Estimates, from a fitted model

For each compound: ML-estimated elastic constant C12 [gigapascals]; ML-estimated volume per atom [Å³ per atom]; ML-estimated thermal conductivity κ [W/(m K)]
Fm-3m Cs2AgBiF6 = 35, 20.3, 0.56
KCl0.4Br0.6 = 7.0, 33.8, 3.0
Ru2CeP2 = 100, 16.44, 10
F-43m PtSnSb = 73, 22.4, 9
RbBrF8 = 8, 15.56, 0.9
Lu0.95Yb0.05Ni2B2C = 160, 10.54, 22
CuGe2 = 60, 16.94, 39
NaMn6Ga3H42Se2O38 = 32, 9.14, 1.3
I4/mmm NBr = 5.6, 28.1, 2.1
Fm-3m BiAgRb2I6 = 15, 42.5, 0.32
Mo3Hf7 = 100, 20.1, 13
Li0.5Ag0.5Br = 27, 23.1, 0.65
Fm-3m Ca0.05Cd0.95F2 = 65, 13.17, 3.1
Co3Ga5 = 90, 13.63, 15
Mo0.7Br0.3 = 71, 18.87, 7.9
TiCsSbO4 = 33, 18.28, 1.0